Surrogate-model predictions

estimated hybrid DFT (HSE06) gives Y incorporated on the Zn sublattice complexed with Be incorporated on the In sublattice in monoclinic InGaZnO$_4$ (P2/m, #10) (atomically ordered alloy) (remark: shallow levels aren't counted) a charge-state transition level (+1/0) referenced to the VBM of 0.53 eV.